Properties predicted by machine learning for known or invented materials (not calculations)

Compound; Symmetry; Case; Method; Remark; Result
BL VSe2Br2; -; -; ML-r2SCAN+rVV10; this method failed a lab check; work of separation 0.229 J m-2
amorphous Al0.54Hf0.4La0.06O1.7; -; -; ML-r2SCAN+rVV10; a learned potential made the glass; density (d) 6.34 g/cc
zinc lithium gallium sulfide ZnLiGa2S4; I-4; S(i) center, at the defect's most favorable μ limit; ML-r2SCAN with HSE06 band edges; further charges may be stable; formation energy with the Fermi level at midgap 1.80 eV
cesium lithium niobium sulfide Cs2LiNbS4; P-1; -; ML-HSE06; -; high-frequency dielectric constant ε∞ 3.63